Estimated by a model fitted to DFT

zinc-blende GeSi, H_Si–S_Ge center, modeled as an ordered alloy by ML-predicted hybrid DFT (HSE06) → binding energy (positive if they attract) (H_Si(-2) + S_Ge(+1) → H_Si–S_Ge(-1)) 2.36 eV
HfO2 (hafnia) in Pca21, Li_Hf–Si_Hf center by estimated hybrid DFT (HSE06) → binding energy (positive if they attract) (Li_Hf(-3) + Si_Hf(-2) → Li_Hf–Si_Hf(-5)) -0.34 eV
wurtzite beryllia, Cu_Be–F_i center by ML-estimated hybrid DFT (HSE06) → binding energy (positive if they attract) (Cu_Be(-1) + F_i(-1) → Cu_Be–F_i(-2)) -0.01 eV
AlAs (aluminum arsenide), C_As–Mg_Al center by ML-hybrid DFT (HSE06) → binding energy (positive if they attract) (between neutral defects) -0.05 eV